ML-r2SCAN+rVV10 gives CsRbPbBr$_{4}$ (1 0 2) in I4mm, No. 107 (from the bulk band edges) an IP of 5.21 eV.
ML-DFT-r2SCAN gives the (010) surface of Rb2U3O8(IO3)4 in P-1 (from the bulk band edges) an IP of 6.62 eV.